Within ML-r2SCAN+rVV10, the (10-3) surface of Y3ScS6 (P21/m) is found to have a surface energy of 0.9 J/m². Ir(001) on V2O5(001) (shcherbinaite structure) was studied in ML-r2SCAN+rVV10 with HSE06 band edges, where its electron barrier equals 0.5 eV. Fd-3m ZnGa2O4(100) on I4/mmm Rb2HgO2(001) was studied in ML-r2SCAN+rVV10 with HSE06 band edges, where its valence offset (film less substrate) equals -1.7 eV. The (111) surface plane of MoMg$_{3}$N$_{4}$ (C2) was studied in ML-r2SCAN, where its ionization energy equals 4.3 eV. AlCaNaGeO$_{5}$ (P2$_{1}$) was studied in ML-r2SCAN, where its static dielectric constant equals 8. Within ML-r2SCAN+rVV10, amorphous Hf$_{0.77}$Te$_{0.23}$O$_{2}$ (remark: a learned potential made the glass) is found to have a density of 8.3 g/cm³. NiAl(110) on TiO2(001) (brookite structure) was studied in ML-r2SCAN+rVV10 with HSE06 band edges, where its electron barrier equals 0.4 eV. Sc$_{6}$Si$_{2}$BiSe$_{3}$ (C2/m) was studied in ML-r2SCAN, where its plasma frequency equals 3.0 eV. Within ML-r2SCAN, Ba on InP(110) is found to have an interface energy of -2.2 J/m². Within ML-HSE06 with spin–orbit coupling, CdSe$_{1-x}$Te$_{x}$ (x = 0.6875)/In$_{0.75}$Al$_{0.25}$As$_{0.75}$Sb$_{0.25}$, pseudomorphic on InP(001) (remark: this method failed a lab check) is found to have an electron barrier from the first layer into the second of -0.2 eV. Within ML-r2SCAN+rVV10 with HSE06 band edges, $\mathrm{Te_{i}}$ in Zn$_{2}$Hg$_{2}$Te$_{3}$S (C2) (remark: further charges may be stable) is found to have a transition level above valence band (+1/0) of 0.4 eV. Within an ML model of a dielectric-dependent hybrid with spin–orbit coupling, CaSn$_{x}$Ti$_{1-x}$O$_{3}$ (x = 0.5)/LaAlO$_{3}$, pseudomorphic on K$_{0.5}$Ag$_{0.5}$TaO$_{3}$(001) (remark: this method failed a lab check) is found to have an electron barrier from the first layer into the second of 0.6 eV. Within ML-r2SCAN, GaPdMgY (F$\bar{4}$3m) is found to have a plasma frequency of 5.5 eV. amorphous Si68Ta22Al10 oxynitride with 17% N was studied in ML-HSE06 (remark: a learned potential made the glass), where its estimated gap with tail states equals 3.8 eV. Within ML-r2SCAN, Nb4AgIr3 (P63/mmc) is found to have a shear modulus of 81 GPa. Within ML-DD-RSH-CAM, $\mathrm{O_{N}}$ in c-boron nitride (remark: further charges may be stable) is found to have a transition level above valence band (+1/0) of 6.2 eV. Within ML-r2SCAN, a dilute Ru solute in Cr (Im-3m) is found to have a heat of solution from its element of 0.4 eV. CdGaSiSb3S6 (Pca21) was studied in ML-r2SCAN+rVV10, where its shear modulus equals 16 GPa. amorphous Si$_{0.78}$Sr$_{0.13}$La$_{0.09}$O$_{1.825}$ was studied in ML-r2SCAN+rVV10 (remark: a learned potential made the glass), where its Young's modulus equals 65 GPa. GaAs0.3125Sb0.6875/In0.375Al0.625As0.75P0.25 on GaAs(001) was studied in ML-HSE06 with spin–orbit coupling (remark: this method failed a lab check), where its hole barrier from the first layer into the second equals 1.2 eV. Os(0001)/BeO(10$\bar{1}$0) was studied in ML-r2SCAN+rVV10 with HSE06 band edges, where its electron barrier equals 5.6 eV. The (102) surface plane of Mg$_{3}$HgTe$_{4}$ (I$\bar{4}$2m) was studied in ML-r2SCAN, where its ionization energy equals 5.8 eV. Within ML-r2SCAN+rVV10, Im-3m Ra(110) on P63/mmc MoTe2(0001) (remark: this method failed a lab check) is found to have a work of separation of 0.8 J/m². Within ML-r2SCAN, the (10$\bar{1}$1) surface plane of NiAl$_{3}$Ti$_{4}$Sc$_{12}$ (P6$_{3}$/mmc) is found to have a work function of 3.4 eV. Within ML-r2SCAN, InLa$_{2}$Li$_{2}$Te$_{7}$ (Pnma) is found to have a shear modulus of 19 GPa. Within ML-r2SCAN, the (010) surface plane of Rh$_{2}$PdZnO$_{6}$ (Cmmm) is found to have a work function of 5.5 eV. a ZrN(100) contact to monolayer GaSe was studied in ML-r2SCAN+rVV10, where its unrelaxed work of separation equals 1.2 J/m². amorphous Si59Ga35Sc6 oxide was studied in ML-r2SCAN (remark: a learned potential made the glass), where its static dielectric constant equals 6.1. Within ML-r2SCAN, Al$_{4}$MoC$_{3}$ (P3m1) is found to have a mean linear thermal expansion at 300 K of 6 ppm/K. Ir$_{2}$In$_{12}$Br$_{5}$Cl$_{15}$ (P$\bar{1}$) was studied in ML-r2SCAN+rVV10, where its formation energy equals -1.1 eV per atom. Within ML-r2SCAN with HSE06's shift, amorphous As34Zr18Te48 (remark: a learned potential made the glass; this method failed a lab check) is found to have an estimated Tauc gap of 0.9 eV. Within ML-r2SCAN+rVV10, a PtTe contact to monolayer PdS$_{2}$ is found to have a unrelaxed work of separation of 0.3 J/m².